monoclinic ScHf₂Ti₆C₁₁ (space group No. 12)
functional: ML-PBEsol
shear modulus: 163 GPa

orthorhombic BaThS₃ (space group No. 63)
functional: ML-r2SCAN
shear modulus: 25 GPa

tetragonal Y₇Co₁₆ (space group No. 121)
functional: ML-r2SCAN
shear modulus: 32 GPa

trigonal Ac₅Ta₄Si₆ (space group No. 164)
functional: ML-r2SCAN
shear modulus: 47 GPa